Approximate values from a learned model (not simulated directly).

[ML-r2SCAN+rVV10] KPbAs (P63mc): cohesive energy (E_coh) = 2.8 eV per atom
[ML-r²SCAN] YPt3Ge (P4mm): lowest-energy plasmon = 14 eV
[ML-vdW-DF3-opt2] Cs2Pb2O3 (R-3m): magnetization M = 0.00 μB/atom
[ML-r²SCAN] SrPt2Ga2 (P4/nmm): Im ε_inter at ħω = 1.5 eV = 22
[ML-r2SCAN+rVV10] Sr3Y2Er6S12 (Pmn21): elastic modulus c13 = 45 GPa
[ML-r²SCAN] ZnPdSe (P213): crystal density = 7.7 g/cm³
[ML-r2SCAN+rVV10] Sr2RuGe (R3m): reflectivity (550 nm) = 48 %
[ML-r²SCAN] Mn2Zn3Ga (C2/m): reflectivity (550 nm) = 55 %
[ML-r²SCAN] HoIn3 (Pm-3m): elastic modulus c44 = 30 GPa
[ML-r²SCAN] caesium aluminate (CsAlO2) (Fd-3m): ionic part of the relative permittivity = 8
[ML-r2SCAN and r2SCAN+rVV10] SrCaCdSb2 (Cmc21): ionic part of the relative permittivity = 8
[ML-r²SCAN] Ca3Au2Zn (P4/mmm): dip position in the reflection spectrum = 483 nm